Surrogate-model predictions

* F-43m ZnTe(111)A on R-3 ZnGeO3(0001): surrogate r2SCAN+rVV10 work of separation 0.64 J/m²
* P-6m2 niobium nitride (10-11) on a P4_2/mnm magnesium hydride (110) substrate: surrogate r2SCAN+rVV10 (remark: this method failed a lab check: work of separation) work of separation 2.19 J/m²
* interface between titanium nitride (001) and MnP-structured iridium monosilicide (011): surrogate r2SCAN+rVV10 (remark: this method has passed no lab check, and failed one on pairs that react) work of separation 2.09 J/m²
* C2/m Nb2Se(001) on a P4/mbm rubidium tetrafluoroaluminate (001) substrate: surrogate r2SCAN+rVV10 (remark: this method failed a lab check: work of separation) work of separation 0.16 J/m²
* Ibam V6Si5(010) on a R-3c scandium borate (10-14) substrate: surrogate r2SCAN+rVV10 (remark: this method failed a lab check: work of separation) work of separation 1.54 J/m²
* P63mc MoN(10-11) on P63/mmc Tb(10-10): surrogate r2SCAN+rVV10 work of separation 3.98 J/m²
* I-43d thorium(IV) phosphide (110) on a P2_13 iron monosilicide (110) substrate: surrogate r2SCAN+rVV10 work of separation 2.74 J/m²
* Fm-3m Ag(100) on I4/mcm Ta2B(101): surrogate r2SCAN+rVV10 work of separation 2.95 J/m²
* Fm-3m silver(110) on a P3_121 germanium dioxide (10-11) substrate: surrogate r2SCAN+rVV10 (remark: this method failed a lab check: work of separation) work of separation 1.52 J/m²
* Pm-3m TiTc(110) on a P-42_1c Pd4Se(001) substrate: surrogate r2SCAN+rVV10 work of separation 4.48 J/m²
* Fm-3m Co2MnSn(110) on a Fm-3m neodymium monotelluride (100) substrate: surrogate r2SCAN+rVV10 work of separation 1.76 J/m²
* Fd-3m LuIr2(111) on a Fm-3m cadmium fluoride (111) substrate: surrogate r2SCAN+rVV10 (remark: this method failed a lab check: work of separation) work of separation 1.9 J/m²